Surrogate-model predictions

## Pm-3m Fe4N(111) on P-3m1 TiSe2(0001)
surrogate r2SCAN+rVV10 results
work of interfacial separation: 1.8 J m-2

## MoSi2(001) grown on MgGeP2(110)
surrogate r2SCAN+rVV10 results
remark: this method failed a lab check: work of separation
work of interfacial separation: 1.65 J m-2

## Cu(100) grown on Nb3Si(110)
surrogate r2SCAN+rVV10 results
work of interfacial separation: 4.07 J m-2

## Ti2C(100) grown on Na(110)
surrogate r2SCAN+rVV10 results
work of interfacial separation: 0.98 J m-2

## ErMg(100) grown on TmTl(110)
surrogate r2SCAN+rVV10 results
work of interfacial separation: 2.08 J m-2

## NdSF(001) grown on MgSe2(100)
surrogate r2SCAN+rVV10 results
work of interfacial separation: 0.6 J m-2

## RuAl(110) on CaWO4(112) (scheelite structure)
surrogate r2SCAN+rVV10 results
remark: this method failed a lab check: a work of adhesion's change between two substrates
work of separation (WoS): 0.76 J m-2

## Pnma Ni2Ge(001) on P2/c MgWO4(110)
surrogate r2SCAN+rVV10 results
remark: this method failed a lab check: work of separation
work of interfacial separation: 1.35 J m-2